Machine-learning estimates, not calculations

P63/mmc Ru(0001) on Pnma GeS(100)
functional: ML-r2SCAN+rVV10
remark: this method failed a lab check: work of separation
work of separation: 2.2 J/m²

Fm-3m Ac(100) on Pnma ThS2(100)
functional: ML-r2SCAN+rVV10
remark: this method failed a lab check: work of separation
work of separation: 1.8 J/m²

P42/mnm MgSb2O6(001) on P42/mnm SnO2(100)
functional: ML-r2SCAN+rVV10
work of separation: 1.4 J/m²

P63/mcm Mn5Ge3(10-10) on Pm-3n Cr3Si(110)
functional: ML-r2SCAN+rVV10
work of separation: 4.3 J/m²

I222 Ag2BaSnSe4(001) on I-42d CaGeN2(110)
functional: ML-r2SCAN+rVV10
work of separation: 0.7 J/m²

Fm-3m K2S(111) on Fm-3m K2O(111)
functional: ML-r2SCAN+rVV10
work of separation: 0.3 J/m²

Pnma MoGe2(001) on Pnma Fe3C(110)
functional: ML-r2SCAN+rVV10
work of separation: 3.4 J/m²

Fm-3m PtIn2(111) on R-3m NiCl2(0001)
functional: ML-r2SCAN+rVV10
remark: this method failed a lab check: work of separation
work of separation: 0.3 J/m²

Re(0001) on NbB(010) (CrB structure)
functional: ML-r2SCAN+rVV10
remark: this method has passed no lab check, and failed one on pairs that react
work of separation: 4.8 J/m²

I4/mmm K2MgH4(001) on I-42m Cu2HgSiTe4(001)
functional: ML-r2SCAN+rVV10
work of separation: 0.6 J/m²

Pm-3m Pd3Sn(100) on Im-3m Cs(110)
functional: ML-r2SCAN+rVV10
work of separation: 1.2 J/m²

Pm-3m TbZn(110) on P63/mmc Re(10-10)
functional: ML-r2SCAN+rVV10
work of separation: 3.7 J/m²